ML estimates (not first-principles results):

Within ML-r2SCAN, Sr4Ba3Si4 (Immm) is found to have a reflectance R(λ_dip) of 41.8 %.
Within ML-r2SCAN, RhIrSi (F-43m) is found to have a reflectance R(λ_dip) of 45.2 %.
La2Mg3Ge4Rh2Au4 (Cm) was studied in ML-r2SCAN, where its reflectance R(λ_dip) equals 44.6 %.
Within ML-r2SCAN, Zn2PtLa (Cmcm) is found to have a reflectance R(λ_dip) of 50.2 %.
In5Ge2 (R3m) was studied in ML-r2SCAN, where its reflectance R(λ_dip) equals 70.5 %.
Ba5PtRh4 (P4/mmm) was studied in ML-r2SCAN, where its reflectance R(λ_dip) equals 40.9 %.
Zr2PtC (R-3m) was studied in ML-r2SCAN, where its reflectance R(λ_dip) equals 38.4 %.
Within ML-r2SCAN, Ca2MgSb2 (P4/mbm) is found to have a reflectance R(λ_dip) of 36.3 %.
Within ML-r2SCAN, CaTi2S4 (C2/m) is found to have a reflectance R(λ_dip) of 17.2 %.
Co2Ba6Ge (P21/m) was studied in ML-r2SCAN+rVV10, where its reflectance R(λ_dip) equals 41.7 %.
Within ML-r2SCAN, CoPtBaN (P4/nmm) is found to have a reflectance R(λ_dip) of 37.7 %.
Ce6SeTe3S2 (C2/m) was studied in ML-r2SCAN+rVV10, where its reflectance R(λ_dip) equals 20.1 %.
Zn3Pd2Ba2 (C2/m) was studied in ML-r2SCAN, where its reflectance R(λ_dip) equals 41.0 %.
RhPt6CoGa4ZrCa (Pmm2) was studied in ML-r2SCAN, where its reflectance R(λ_dip) equals 48.9 %.
Within ML-r2SCAN, AuTi8 (I4/mmm) is found to have a reflectance R(λ_dip) of 48.3 %.
Within ML-r2SCAN, Mg4Ga2Ge3Mo3C2 (P63/mmc) is found to have a reflectance R(λ_dip) of 44.8 %.